{"compound": "Nb4Co5Bi5", "space_group": "I-4", "method": "ML-DFT (r2SCAN)", "mean linear thermal expansion at 300 K [ppm/K]": 7.8}
{"compound": "Y2Zr6Mn12Ge3P", "space_group": "P4/mmm", "method": "ML-r2SCAN, quasi-harmonic to first order", "mean linear thermal expansion at 300 K by r2SCAN [10⁻⁶/K]": 12.5}
{"compound": "La3Zn2Ga4", "space_group": "P4mm", "method": "ML-r2SCAN, quasi-harmonic to first order", "mean linear thermal expansion at 300 K by r2SCAN [10⁻⁶/K]": 13.9}
{"compound": "KLaSiO4", "space_group": "Pnma", "method": "ML-DFT (r2SCAN)", "mean linear thermal expansion at 300 K [ppm/K]": 11.6}